Predictions of a model fitted to DFT for materials that may not exist (not first-principles results).

When a beryllium-site vacancy in BeKSb (P4/nmm) is calculated with ML-r2SCAN+rVV10 with HSE06 band edges (remark: further charges may be stable), the (0/-) charge transition level above the VBM is 0.11 eV.
When substitutional tin on the zirconium site in zircon (ZrSiO4) is calculated with ML-r2SCAN with HSE06 band edges (remark: further charges may be stable), the (0/-) charge transition level above the VBM is 4.67 eV.
When a zirconium-site vacancy in Hf6O16ThZr (P-42m) is calculated with ML-HSE06 (remark: further charges may be stable), the (0/-) charge transition level above the VBM is 1.66 eV.
We ran ML-r2SCAN with HSE06 band edges on substitutional nitrogen on the sulfur site in RhSSn (P21/c) (remark: further charges may be stable) and found that its (0/-) charge transition level above the VBM is 0.11 eV.
We ran ML-r2SCAN with HSE06 band edges on substitutional carbon on the silicon site in HfNa2O7Si2 (P-1) (remark: further charges may be stable) and found that its (0/-) charge transition level above the VBM is 5.17 eV.
We ran ML-HSE06 on Ta on La's site in LaN (Fm-3m) (remark: further charges may be stable) and found that its (0/-) charge transition level above the VBM is 1.30 eV.
We ran ML-r2SCAN with HSE06 band edges on antisite yttrium on the germanium sublattice in yttrium oxyorthogermanate (Cmcm) (remark: further charges may be stable) and found that its (0/-) charge transition level above the VBM is 1.28 eV.
When N on O's site in MgGe2O5 (P-1) is calculated with ML-HSE06 (remark: further charges may be stable), the (0/-) charge transition level above the VBM is 2.34 eV.
We ran ML-r2SCAN with HSE06 band edges on a hydrogen interstitial defect in N2Te3Y4 (Pnnm) (remark: further charges may be stable) and found that its (0/-) charge transition level above the VBM is 1.37 eV.
We ran ML-r2SCAN+rVV10 with HSE06 band edges on Sc vacancy in Sc2LaS10 (P21212) (remark: further charges may be stable) and found that its (0/-) charge transition level above the VBM is 0.65 eV.
When substitutional tantalum on the molybdenum site in double perovskite strontium magnesium molybdate (I4/m) is calculated with ML-r2SCAN with HSE06 band edges (remark: further charges may be stable), the (0/-) charge transition level above the VBM is 0.88 eV.
We ran ML-HSE06 on substitutional germanium on the phosphorus site in ordered In0.875Al0.125P (F-43m) (remark: further charges may be stable) and found that its (0/-) charge transition level above the VBM is 0.34 eV.
We ran ML-DD-RSH-CAM on a beryllium-site vacancy in Be4Ga2O11Si2 (C2) (remark: further charges may be stable) and found that its (0/-) charge transition level above the VBM is 3.12 eV.
We ran ML-HSE06 on substitutional magnesium on the indium site in AgGeInS4 (I-4) (remark: further charges may be stable) and found that its (0/-) charge transition level above the VBM is 0.29 eV.
When a dysprosium-site vacancy in Dy2MgS4 (Cmc21) is calculated with ML-HSE06 (remark: further charges may be stable; 4f levels left out), the (0/-) charge transition level above the VBM is 0.70 eV.
When N on O's site in YHO (R-3m) is calculated with ML-r2SCAN with HSE06 band edges (remark: further charges may be stable), the (0/-) charge transition level above the VBM is 1.41 eV.